Estimates, from a fitted model

Columns: ML-estimated formation enthalpy [eV per atom]; ML-estimated heat conductivity [W/(m K)]
NH4Pr(SO4)2: -1.64, 1.2
La3GaO6: -3.42, 2.8
IrSeO4: -0.86, 4.5
HoOBr: -3.29, 3.4
Mn2Mo: -0.05, 10
TlHF2: -1.70, 0.74
ZnGeCl6: -1.18, 1.3
Ba4CuO5: -2.48, 1.4